Estimates from a network trained on simulations (not simulated directly)

ML-r2SCAN+rVV10 gives amorphous Ti64Ta14Si12Y10 oxide (remark: a learned potential made the glass) a modulus of elasticity of 109 GPa.

ML-r2SCAN+rVV10 predicts that Hf$_{16.4}$Al$_{9.1}$Si$_{7.7}$Zr$_{3.3}$O$_{54}$N$_{9.5}$ glass (remark: a learned potential made the glass) has a modulus of elasticity of 140 GPa.

ML-r2SCAN+rVV10 gives indium-magnesium-selenium glass (27 at.% In, 11 at.% Mg and 62 at.% Se) (remark: a learned potential made the glass) a modulus of elasticity of 34.8 GPa.

ML-r2SCAN+rVV10 gives Si$_{20.9}$La$_{11.7}$Zr$_{7.6}$O$_{29.9}$N$_{29.9}$ glass (remark: a learned potential made the glass) a modulus of elasticity of 115 GPa.

ML-r2SCAN+rVV10 gives La-Hf-Bi-O glass (cation ratio La:Hf:Bi = 61:29:10) (remark: a learned potential made the glass) a modulus of elasticity of 87 GPa.

ML-r2SCAN+rVV10 gives amorphous Ge53Sn36Zn11 oxide (remark: a learned potential made the glass) a modulus of elasticity of 84 GPa.

ML-r2SCAN+rVV10 predicts that lanthanum-silicon-carbon-hydrogen glass (7 at.% La, 9 at.% Si, 54 at.% C and 30 at.% H, 1.987 g/cm3) (remark: a learned potential made the glass) has a modulus of elasticity of 111 GPa.

ML-r2SCAN+rVV10 predicts that Ga-In-Sn-Ge-O glass (cation ratio Ga:In:Sn:Ge = 37:37:14:12) (remark: a learned potential made the glass) has a modulus of elasticity of 110 GPa.

ML-r2SCAN gives amorphous W69Ir27Pt4 (remark: a learned potential made the glass; the modulus is about 15% above a fully relaxed glass's) a modulus of elasticity of 224 GPa.

ML-r2SCAN+rVV10 gives Nb-doped ZrO$_2$ glass (5 cation % Nb) (remark: a learned potential made the glass) a modulus of elasticity of 138 GPa.

ML-r2SCAN+rVV10 gives amorphous P50Ag37Si13 oxide (remark: a learned potential made the glass) a modulus of elasticity of 49.6 GPa.

ML-r2SCAN+rVV10 gives non-crystalline silicon aluminum oxynitride (Si$_{0.63}$Al$_{0.37}$O$_{1.556}$N$_{0.173}$) (remark: a learned potential made the glass) a modulus of elasticity of 101 GPa.

ML-r2SCAN gives W$_7$Nb$_3$ glass (remark: a learned potential made the glass; the modulus is about 15% above a fully relaxed glass's) a modulus of elasticity of 186 GPa.

ML-r2SCAN+rVV10 gives (Si$_{0.93}$Ge$_{0.07}$)O$_2$ glass (remark: a learned potential made the glass) a modulus of elasticity of 66 GPa.

ML-r2SCAN+rVV10 predicts that In-Al-Zn-Sn-O glass (cation ratio In:Al:Zn:Sn = 50:22:17:11) (remark: a learned potential made the glass) has a modulus of elasticity of 114 GPa.

ML-r2SCAN+rVV10 predicts that amorphous As49Sb13Ge6Te32 (remark: a learned potential made the glass) has a modulus of elasticity of 24.5 GPa.

ML-r2SCAN predicts that amorphous Ti38Al27W28Ta7 (remark: a learned potential made the glass; the modulus is about 15% above a fully relaxed glass's) has a modulus of elasticity of 142 GPa.

ML-r2SCAN+rVV10 predicts that Ca-Al-O glass (cation ratio Ca:Al = 68:32) (remark: a learned potential made the glass) has a modulus of elasticity of 82 GPa.

ML-r2SCAN predicts that aluminum-titanium-tungsten-zirconium glass (60 at.% Al, 28 at.% Ti, 6 at.% W and 6 at.% Zr) (remark: a learned potential made the glass; the modulus is about 15% above a fully relaxed glass's) has a modulus of elasticity of 129 GPa.

ML-r2SCAN+rVV10 gives amorphous Te60Bi32Ti8 oxide (remark: a learned potential made the glass) a modulus of elasticity of 44.3 GPa.

ML-r2SCAN gives molybdenum-copper-niobium-aluminum glass (84 at.% Mo, 9 at.% Cu, 4 at.% Nb and 3 at.% Al) (remark: a learned potential made the glass; the modulus is about 15% above a fully relaxed glass's) a modulus of elasticity of 161 GPa.

ML-r2SCAN+rVV10 gives amorphous Si49Ga28H15N8 at 1.949 g/cm³ (remark: a learned potential made the glass) a modulus of elasticity of 83 GPa.

ML-r2SCAN+rVV10 predicts that Nb-Zr-Al-O glass (cation ratio Nb:Zr:Al = 53:29:18) (remark: a learned potential made the glass) has a modulus of elasticity of 98 GPa.

ML-r2SCAN+rVV10 gives Al-Si-Zr-O glass (cation ratio Al:Si:Zr = 48:30:22) (remark: a learned potential made the glass) a modulus of elasticity of 112 GPa.